Within ML-r2SCAN+rVV10, glassy Si-Al-Y-O-N (cation ratio Si:Al:Y = 56:31:13, N/(N+O) = 0.43) (remark: a learned potential made the glass) is found to have a Young's modulus E of 154 GPa.
Sr9RuTi2 in P4/mmm was studied in ML-r2SCAN meta-GGA, where its ħω_p equals 1.6 eV.
A missing Na atom in NaSbS2 in C2/c was studied in ML-HSE06 hybrid DFT (remark: further charges may be stable), where its transition level ε(0/-1) measured from the VBM equals 0.0 eV.
Within ML-r2SCAN meta-GGA, a neutral S vacancy in Cu3PS4 in Pmn21 (S-rich) is found to have an E_f of 1.8 eV.
LiNaN2 in Pnma was studied in ML-DD-r2SCANH, where its estimated electronic band gap equals 2.7 eV.
RbPaV2O8 in P-3m1 was studied in ML-r2SCAN meta-GGA, where its effective mass of electrons equals 2.2 mₑ.
PdZrF6 in P-31c was studied in ML-r2SCAN meta-GGA, where its effective mass of electrons equals 47 mₑ.
Within an ML model of the study of adsorption in HSE06+D4 (starting from r2SCAN's structures), SnIr2Ho(103) in I4/mmm is found to have an energy of adsorption of hydrogen from D4-corrected HSE06 of -1.0 eV.
Within ML-r2SCAN meta-GGA, crystalline Ti3WN4/a-SiO2 (remark: a learned potential made the glass; this method failed a lab check) is found to have a WF_eff of 3.5 eV.
Within an ML model of a dielectric-dependent hybrid with spin–orbit coupling, a NaNbO3/CaSn0.5Ge0.5O3 heterostructure on a (001) BaTiO3 substrate (remark: this method failed a lab check) is found to have a conduction band offset (CaSn0.5Ge0.5O3 relative to NaNbO3) of 0.5 eV.
PbHf0.25Ge0.75O3/K0.5Ag0.5Ta0.5Sb0.5O3 on LSAT(001) was studied in an ML model of a dielectric-dependent hybrid with spin–orbit coupling (remark: this method failed a lab check), where its valence band offset (PbHf0.25Ge0.75O3 relative to K0.5Ag0.5Ta0.5Sb0.5O3) equals 0.8 eV.
glassy TeSe (atomic ratio Te:Se = 70:30) was studied in ML-r2SCAN+rVV10 (remark: a learned potential made the glass), where its ΔEf equals 0.1 eV/atom.
Within ML-r2SCAN+rVV10, UPr5N6 in C2/m is found to have a heat of formation of -1.7 eV/atom.
IrYO4 in Cmmm was studied in ML-r2SCAN+U, where its ħω_p equals 1.1 eV.
Pd2Si(0001) (P-62m) on top of MgMoO4(110) (C2/m) was studied in ML-r2SCAN+rVV10 with HSE06 band edges (remark: this method failed a lab check), where its barrier height ΦBn equals 1.1 eV.
Vacancy-mediated O self-diffusion in pyrochlore Mn2Lu2O7 (ion charge: -2, path: the easiest) was studied in ML-r2SCAN+U on a learned potential's paths, where its barrier height for migration equals 0.9 eV.
Within an ML model of a dielectric-dependent hybrid with spin–orbit coupling, a BaZrO3/Sr0.5Pb0.5HfO3 heterostructure on a (001) K0.5Ag0.5TaO3 substrate (remark: this method failed a lab check) is found to have a valence band offset (BaZrO3 relative to Sr0.5Pb0.5HfO3) of -1.1 eV.
Within ML-DD-RSH-CAM, a missing N atom in Zn5SiGe4N10 in Pmc2_1 (remark: further charges may be stable) is found to have a transition level ε(+1/0) measured from the VBM of 3.1 eV.
La2Zr2O7(110) (Fd-3m) on NaF(100) (Fm-3m) was studied in ML-r2SCAN+rVV10 with HSE06 band edges, where its valence band offset (La2Zr2O7 relative to NaF) equals 2.4 eV.
an InGaP (In content 50%)/MgSe heterostructure on a (001) InP substrate was studied in ML-HSE06 with spin–orbit coupling (remark: this method failed a lab check), where its conduction band offset (MgSe relative to In0.5Ga0.5P) equals 0.6 eV.
La(111) on TaN-ended TaN(11−21) (ε-TaN structure) was studied in ML-r2SCAN+rVV10 (remark: this method failed a lab check), where its separation work equals 2.8 J m-2.
Within ML-r2SCAN+rVV10, CoIn7C8 in P-3m1 is found to have a bulk elastic modulus of 89 GPa.
Within ML-r2SCAN+rVV10, Ce(111) on ZrO2(101) (tetragonal zirconia structure) (remark: this method failed a lab check) is found to have a separation work of 1.8 J m-2.
Within ML-r2SCAN meta-GGA, Y3SrSi8 in P-4m2 is found to have a shear modulus μ of 40 GPa.
glassy hafnium yttrium zirconium oxide (Y/(Hf+Y+Zr) = 0.12, Zr/(Hf+Y+Zr) = 0.11) was studied in ML-r2SCAN+rVV10 (remark: a learned potential made the glass), where its material density equals 8.6 g/cm³.
Within ML-r2SCAN with HSE06 band edges, Sc3RuC4 on 6H-SiC(0001) (remark: this method failed a lab check) is found to have a barrier height ΦBn of 1.1 eV.
PtTa2(112) in I4/mcm was studied in ML-RPBE, where its E_ads of OOH (RPBE) equals 1.8 eV.
Within ML-r2SCAN meta-GGA, MgGeF4(111) in P-1 (from the bulk band edges) is found to have a valence band maximum below the vacuum level of 6.9 eV.
glassy As–Sb (27 at.% As and 73 at.% Sb) was studied in ML-r2SCAN+rVV10 (remark: a learned potential made the glass), where its ΔEf equals 0.1 eV/atom.
Within ML-r2SCAN meta-GGA, Sn5GaIn in P4/mmm is found to have a ħω_p of 7.9 eV.
Within ML-r2SCAN meta-GGA, MoBaO4 in I4_1/a (absolute temperature 300 K) is found to have a phonon thermal conductivity of the isotopically pure crystal of 2.6 W/mK.
a β-(Al0.375Ga0.625)2O3/β-(Ga0.75Sc0.25)2O3 heterostructure on a (001) β-Ga2O3 substrate was studied in an ML model of a dielectric-dependent hybrid with spin–orbit coupling (remark: this method failed a lab check), where its valence band offset (β-Al0.75Ga1.25O3 relative to β-Ga1.5Sc0.5O3) equals 0.0 eV.